Rough figures, taken from calculations and perturbed at random.

For reference, the approximate HSE06 (VASP, unrelaxed) energy of segregation from the bulk for the Ga-doped a-Ni₀.₅₀Si₀.₅₀/Si contact (sample 3, dopant on Si site 1 in plane 3, with 4 Si neighbors) is about -0.3 eV.
The approximate r2SCAN prediction for the lowest calculated energy vs. the NN pair (charge 0, separation 4.5 Å) of the aluminum–scandium complex (Al_Ga–Sc_Ga) in hexagonal GaN is about -0.06 eV.
Result for a Σ3(111) tungsten grain boundary with fluorine segregated to interstitial site 1, approximate r²SCAN (VASP, on a learned potential's structure, coarse mesh) level, segregation energy per point defect: about -2.43 eV.
In the approximate r²SCAN+rVV10 with HSE06 band edges description of PdSe2 on MoTeS, the electron barrier from MoTeS into PdSe₂ is about 0.89 eV.
